Estimates, from a fitted model

For each compound: ML-estimated band gap [eV]; ML-estimated static dielectric constant ε_s; ML-estimated total thermal conductivity [W/(m K)]; ML-estimated incompressibility [GPa]
Li2CdGeS3.97Te0.03 (Pmn21, orthorhombic) is 3.1 7.9 2.69 46.5
Cs2Nd3Co5O13 is 1.2 16 2.60 112
SnCaF4 is 4.8 19 1.33 35.7
CeCsSiS4 is 3.0 10 0.98 28.7
Cs0.97Rb0.03Cl is 8.1 6.9 0.79 18.0
Nd1.41Sc0.59Zr2O7 is 4.7 30 1.57 169
Ba3SiS is 0.71 25 0.65 31.8
In5Mg4CsSe12 is 2.2 10 1.25 29.1
Ag2.14K0.86YCl6 is 4.1 9 0.448 22.3
Al1.02In1.96Cu0.01Ga1.01As4 is 1.2 13 5.3 66
Tl2Zn3S4 is 2.5 20 1.22 39.8
Sr3Al1.52Sb0.48Se6 is 2.3 13 0.66 38.2
Mg2MnWO6 is 2.6 17 3.25 154
Pb0.64Sr0.36Ti0.995Mn0.005O3 is 3.3 360 2.17 107
Cu2.07Zn1.06Ge0.86Si0.053W0.047Se4 (I-4, tetragonal) is 1.4 12 2.65 67
Ba0.79Ca0.21TiO3 is 3.4 360 2.82 127
Ho0.8Sc0.2N is 1.6 53 6.0 187
AlTb2NaS5 is 3.0 15 1.36 61
Ga2Mg2Se5 is 2.4 11 3.00 41.3
Re2CaO8 is 4.1 5.9 2.47 26.5
CuGa0.28In0.72Te2 is 1.1 12 3.17 44.7
Zn0.5Ga0.5P0.7S0.3 is 2.4 10 12.2 81
Bi2SI1.9As0.1O11 is 3.8 21 0.88 46.8
In2P2H16Mg4Se7N2 is 2.6 8 1.47 18.6